Surrogate-model predictions

## monoclinic HfO2 (P21/c), C on O's site next to interstitial Co
ML-predicted HSE06 results
neutral-state association energy: 3.17 eV

## HfZrO4 (Pc), Sb substituting for Zr and one Al atom in place of a host Hf atom on neighbouring sites, an ordered alloy
ML-estimated HSE06 results
complex binding energy, Al_Hf(0) + Sb_Zr(+1) → Al_Hf–Sb_Zr(+1): 0.21 eV